Ca2CdCu2HgO6 (P4/mmm) by ML-r2SCAN shifted to the HSE06 gap => direct optical absorption coefficient α at λ = 589 nm 0 per μm
Zn4Ru2Co intermetallic (R-3m) by ML-r²SCAN => minimum unscreened plasma energy over polarizations 3.0 eV
La2Pd2Al intermetallic (P4/mbm) by ML-r²SCAN => R(650 nm) 54 %
Ta3Ti5AsN8O (P4/mmm) by ML-r²SCAN => universal anisotropy index A^U 1.5
strontium bismuth oxide (Sr4Bi4O11) (P1) by ML-r²SCAN => phonon free energy at 50 K 45 meV atom⁻¹
Mg3In2Bi2 intermetallic (C2/m) by ML-r2SCAN+rVV10 => minimum unscreened plasma energy over polarizations 3.4 eV
calcium nickel aluminum germanide (Ca2Ni3AlGe4) (P-4m2) by ML-r²SCAN => DOS(E_F) 0.41 per eV per atom
Na3Li2CaTa6O12 (C2), at 300 K by ML-r²SCAN => anharmonic linewidth/frequency (heat-capacity-weighted, %) 1.7
amorphous Si–C–H (7 at.% Si, 60 at.% C and 33 at.% H, 2.226 g/cm3) by ML-r2SCAN+rVV10 (remark: a learned potential made the glass; the potential biases the coordination) => mean coordination number ⟨r⟩ 3
AlGa4HgTeP4S (P1) by ML-r²SCAN => phonon zero-point energy E_ZP 40 meV atom⁻¹
Mn3Te2Se2S2 (Cmmm) by ML-r2SCAN+rVV10 => r.m.s. Fermi speed 4.8 ×10⁵ m/s
Ag6ZnAl intermetallic (P-6m2) by ML-r²SCAN => R(633 nm) 88 %
Fm-3m CaF2(110) on R-3m RbErO2(10-14) by ML-r2SCAN+rVV10 with HSE06 band edges (remark: 4f levels left out) => CBO (CaF2 − RbErO2) 0.9 eV
Mn3BrF5 (Cmmm) by ML-r2SCAN+U shifted to the HSE06 gap => predicted onset–gap separation (E_onset − E_gap) 0.94 eV
lithium bismuth antimonide (Li8BiSb2) (Immm) by ML-r2SCAN+rVV10 => phonon free energy at 50 K 41 meV atom⁻¹
Ru2Pt3AgAl4 intermetallic (P-4m2) by ML-r²SCAN => predicted E_g^SOC 0.0 eV